Predictions of a model fitted to DFT for real and hypothetical materials (not first-principles results).

ML-r2SCAN run on BaKO2 (space group P4/mmm) finished: energy of formation = -1.8 eV/atom